| crystal | symmetry | method | predicted E$_g$ [eV] |
|---|---|---|---|
| KIn2AsSe2 | R3m | ML-r2SCAN+rVV10 | 0.91 |
| Ni10O7N2 | P3m1 | ML-r2SCAN meta-GGA | 0.60 |